non-crystalline La-Ge-As (9 at.% Ge and 7 at.% As, balance La) | ML-r2SCAN with HSE06's shift (remark: a learned potential made the glass; this method failed a lab check) | estimated Tauc gap 2.19 eV
Tc2NiRbO8 [Ama2] | ML-r2SCAN+U | estimated band gap 0.00 eV
Sc2Lu3LaO9 [Cm], temperature: 300 | ML-DFT-r2SCAN | mean lattice thermal conductivity with one isotope of each element at 300 K by the Boltzmann equation in r2SCAN 3.6 W/(m K)
glassy Se-Co (38 at.% Co, balance Se) | an ML model of a learned potential | density 4.40 g/cm³
Cs8Na7Li7Sb7As [P-1], temperature: 300 | ML-r2SCAN+rVV10 | mean lattice thermal conductivity with one isotope of each element at 300 K by the Boltzmann equation in r2SCAN 0.52 W/(m K)
Tb3Si6B2Pd3C4 [I4_1md] | ML-DFT-r2SCAN | plasma frequency 3.32 eV
MgSe2O5 [Pbcn], Co on Mg's site, in the growth that favours it most | ML-r2SCAN with HSE06 band edges (remark: further charges may be stable) | formation energy with Fermi level in mid gap 0.30 eV
PaCu2FrS4 [C2/m] | ML-DFT-r2SCAN | electronic permittivity by r2SCAN 6.44
Ir8AlMg3Hf3Ba [P6_3/mmc] | ML-DFT-r2SCAN | resistivity at 300 K 26.2 μΩ cm
TaN on top of β-Ga2O3(001) | ML-r2SCAN with HSE06 band edges (remark: this method failed a lab check) | electron barrier 0.05 eV
V6Ge3B [Cmc2_1] | ML-DFT-r2SCAN | plasma frequency 2.02 eV
BaSbO2F [Cmcm], F vacancy | ML-DFT-HSE06 (remark: further charges may be stable) | transition level above valence band (0/-1) 3.78 eV